Neural-network predictions for real and hypothetical materials (not simulated directly)

[ML-r²SCAN+U] Fe2RhO3(BO3) (space group Pm): formation energy = -1.73 eV/atom